(100)-oriented V2FeSi surface in Ama2, orthorhombic; ML-DFT-r2SCAN; work function 4.06 eV
TaMo2SnN in P4/nmm, tetragonal; ML-DFT-PBEsol; elastic shear modulus 69 GPa
Mg0.51Si0.4Y0.09O1.28N0.11 glass; ML-DFT-r2SCAN (remark: a learned potential made the glass); estimated bandgap energy with band tails included 3.72 eV
(130)-oriented LaIr5P2 surface in Immm, orthorhombic; ML-DFT-r2SCAN; work function 4.36 eV
trigonal TiS2 (0001) on a cubic AlAs (110) substrate; ML-r²SCAN+rVV10 with HSE06 band edges; valence band offset (film relative to the substrate) 0.23 eV
amorphous Zr59Nb23Hf18 oxide; ML-r²SCAN+rVV10 (remark: a learned potential made the glass); material density 6.02 g cm⁻³
CaLuCuSe3 in Cmcm; ML-DFT-r2SCAN (remark: without LO-TO splitting); highest-frequency Γ mode without LO–TO splitting 208 cm⁻¹
LuIrNi2Si in R3, rhombohedral; ML-DFT-PBEsol; incompressibility 183 GPa
La5HfAl8Si3Pt7 in P-3m1, trigonal; ML-DFT-r2SCAN; plasma energy ħω_p 3.34 eV
(001)-oriented MgCuO2 surface in Cmcm, orthorhombic, from the bulk band edges; ML-DFT-r2SCAN; IP 4.39 eV
Al7GaCo4Se12S4 in P-1, triclinic; ML-DFT-r2SCAN; hole effective mass m_h* 5.1 m_0
hexagonal WS2 (0001)/rhombohedral perovskite LaCuO3 (01-12) junction, coincidence cell 3; ML-r²SCAN+rVV10 (remark: this method failed a lab check); work of separation 0.55 J/m²